Surrogate-model predictions

formula; system; theory; binding energy of the complex (Be_Hf^- + Zr_Hf^0 -> (Be_Hf-Zr_Hf)^-, isolated defects minus complex) [eV]
ferroelectric orthorhombic HfO2; Be-Zr pair (Be_Hf–Zr_Hf); ML-predicted HSE; 0.09